Machine-learning estimates, not calculations

crystal & theory & remark & ideal work of separation [J/m^2] \\
\hline
tetragonal NbP(101)/bcc Na(100) stack & estimated r2SCAN+rVV10 & - & 1.69 \\
F-43m SiC(110) on Fdd2 PtF4(110) & estimated r2SCAN+rVV10 & - & 2.64 \\
hexagonal Tb(0001)/TiSi$_2$(010) (Fddd) stack & estimated r2SCAN+rVV10 & - & 3.19 \\
cubic Ir(100)/tetragonal Cr$_5$B$_3$(101) stack & estimated r2SCAN+rVV10 & - & 6.32 \\
cubic YPd$_3$(100)/cubic LaZn(100) stack & estimated r2SCAN+rVV10 & - & 3.53 \\
monoclinic Ni$_5$Ge$_3$(110)/hexagonal GaN(0001)B stack & estimated r2SCAN+rVV10 & this method failed a lab check: work of separation & 3.29 \\
P63mc Ru7B3(10-10) on P4/mmm NbIr(110) & estimated r2SCAN+rVV10 & - & 5.26 \\
monoclinic Co$_2$Al$_9$(001)/cubic CoO(100) stack & estimated r2SCAN+rVV10 & this method failed a lab check: work of separation & 1.55 \\
orthorhombic Ba$_5$Sb$_4$(100)/cubic BaSe(100) stack & estimated r2SCAN+rVV10 & - & 0.49 \\
cubic Fe(110)/CsCl-type TmTl(110) stack & estimated r2SCAN+rVV10 & - & 3.03 \\
WC-type MoP(10$\bar{1}$0)/orthorhombic LiC(011) stack & estimated r2SCAN+rVV10 & this method failed a lab check: work of separation & 0.78 \\
orthorhombic Pt$_2$Ge$_3$(001)/tetragonal YB$_4$(100) stack & estimated r2SCAN+rVV10 & - & 2.42 \\
hexagonal TaSi$_2$(10$\bar{1}$0)/rhombohedral CsGeI$_3$(11$\bar{2}$0) stack & estimated r2SCAN+rVV10 & this method failed a lab check: work of separation & 1.1 \\
tetragonal MnO$_2$(110)/tetragonal CuInS$_2$(101) stack & estimated r2SCAN+rVV10 & - & 1.38 \\
Fd-3m LaRh2(110) on I4/mmm TiAl3(112) & estimated r2SCAN+rVV10 & - & 3.52 \\
cubic Rb$_2$Se(110)/monoclinic LaTaO$_4$(100) stack & estimated r2SCAN+rVV10 & - & 0.94 \\
CsCl-type SmRh(110)/hexagonal CdSe(11$\bar{2}$0) stack & estimated r2SCAN+rVV10 & this method failed a lab check: work of separation & 1.48 \\
bcc Na(111)/orthorhombic Co$_2$Si(001) stack & estimated r2SCAN+rVV10 & - & 1.46 \\
tetragonal MnGa(001)/cubic GaSb(100) stack & estimated r2SCAN+rVV10 & this method failed a lab check: work of separation & 2.24 \\
palmierite-type Ba$_3$P$_2$O$_8$(0001)/trigonal GeO$_2$(10$\bar{1}$0) stack & estimated r2SCAN+rVV10 & - & 0.67 \\
tetragonal SrHCl(001)/tetragonal ZnP$_2$(001) stack & estimated r2SCAN+rVV10 & - & 0.19 \\
cubic TiCoSb(110)/cubic CoCr$_2$O$_4$(110) stack & estimated r2SCAN+rVV10 & - & 2.7 \\
Cu3Au(111) on Al-ended Ti2AlC(0001) (211 MAX structure) & estimated r2SCAN+rVV10 & this method has passed no lab check, and failed one on pairs that react & 3.07 \\
δ-Ni$_2$Si(001)/cubic YPd$_3$(111) stack & estimated r2SCAN+rVV10 & - & 3.5 \\